Surrogate-model predictions (not first-principles results)

rhombohedral KTmO$_2$ (R$\bar{3}$m) was studied in ML-HSE06, where its reflectivity below the band gap equals 0.08.
Within ML-HSE06, rhombohedral SeS$_2$ (R3m) is found to have a reflectivity below the band gap of 0.25.
Within ML-HSE06, Cd2OS (P-4m2) is found to have a reflectivity below the band gap of 0.16.
orthorhombic MnNbO$_4$ (Cmmm) was studied in ML-r2SCAN+U and HSE06, where its reflectivity below the band gap equals 0.16.
Within ML-HSE06, monoclinic HgMn$_2$F$_{10}$ (C2) is found to have a reflectivity below the band gap of 0.065.
Within ML-HSE06, triclinic C$_{10}$H$_{10}$N$_4$O (P$\bar{1}$) is found to have a reflectivity below the band gap of 0.07.
Within ML-r2SCAN and HSE06, AgScMo2O8 (P-3m1) is found to have a reflectivity below the band gap of 0.09.
triclinic Pd(PF$_6$)$_2$ (P$\bar{1}$) was studied in ML-r2SCAN+rVV10 and HSE06, where its reflectivity below the band gap equals 0.035.
triclinic MgNb$_2$Bi$_2$Ru$_2$F$_{26}$ (P$\bar{1}$) was studied in ML-r2SCAN and r2SCAN+rVV10, where its reflectivity below the band gap equals 0.061.
triclinic MnTiF$_6$ (P$\bar{1}$) was studied in ML-r2SCAN+U and HSE06, where its reflectivity below the band gap equals 0.046.
orthorhombic Ga$_3$Te$_3$I (Pnma) was studied in ML-HSE06, where its reflectivity below the band gap equals 0.21.
monoclinic K$_3$Rb$_9$H$_2$Se$_2$Cl$_6$ (C2/c) was studied in ML-r2SCAN and r2SCAN+rVV10, where its reflectivity below the band gap equals 0.056.